1. C₁₀H₁₁N₃S₅ (P1̄, No. 2): ML-DFT-HSE06 estimated band gap 2.41 eV
2. ordered Mg₀.₇₅Cd₀.₂₅Te (P4̄3m, No. 215): ML-r2SCAN0 static permittivity 7.7
3. ReIn₃BaTe₃O₁₅ (P1̄, No. 2), (011) facet: ML-r2SCAN+U surface energy 0.54 J/m²
4. baria (BaO) (Fm3̄m, No. 225), K incorporated on the Ba sublattice: ML-r2SCAN with HSE06 band edges (remark: further charges may be stable) transition level above valence band (0/-1) 0.33 eV
5. Na(110) coating on Al₂O₃(100) (β-gallia type): ML-r2SCAN+rVV10 with HSE06 band edges electron barrier 1.17 eV
6. Au₄CuAl₃Ba₂ (Pmc2₁, No. 26), (010) facet: ML-DFT-r2SCAN work function 3.32 eV
7. Cu2Al2Se3S (C2), Ni on Cu's site, in the growth that favours it most: ML-r2SCAN with HSE06 band edges (remark: further charges may be stable) formation energy with Fermi level in mid gap 0.49 eV
8. La₃AsSb₆O₂₄ (R3, No. 146): ML-DFT-HSE06 electronic permittivity 3.55
9. nitrogen(II) oxide (NO) (I4/mmm, No. 139): ML-DFT-r2SCAN mean lattice thermal conductivity with one isotope of each element at 300 K by the Boltzmann equation in r2SCAN 4.7 W/(m K)
10. Nb(110)/BaO(100) interface: ML-r2SCAN+rVV10 with HSE06 band edges (remark: this method failed a lab check) electron barrier -0.01 eV
11. AlAs₀.₆₂₅Sb₀.₃₇₅/In₀.₂₅Ga₀.₇₅As₀.₆₂₅P₀.₃₇₅ heterojunction (substrate: Si(001)): ML-HSE06 + spin-orbit coupling (remark: this method failed a lab check) electron barrier from the first layer into the second 0.18 eV
12. CaSiC (P6₃/mmc, No. 194), (0001) facet: ML-BEEF-vdW, on RPBE's structures adsorption energy of CO by BEEF-vdW -1.20 eV
13. Si₀.₅₄Al₀.₃₅Sr₀.₁₁OxNy glass (N/(N+O) = 0.39): ML-DFT-r2SCAN (remark: a learned potential made the glass) static dielectric constant 8.3
14. Al₀.₇₅Ga₀.₂₅P/Si₀.₉₀₆₂₅Sn₀.₀₉₃₇₅ heterojunction (substrate: GaAs(001)): ML-HSE06 + spin-orbit coupling (remark: this method failed a lab check) electron barrier from the first layer into the second -0.12 eV
15. FeRu4AlB2 (P-6m2), neutral Fe vacancy, Fe-rich: ML-DFT-r2SCAN defect formation energy 1.62 eV
16. SrMg₂As₂(101̄1) on a CeO₂(110) substrate: ML-r2SCAN+rVV10 with HSE06 band edges valence offset (film less substrate) 2.60 eV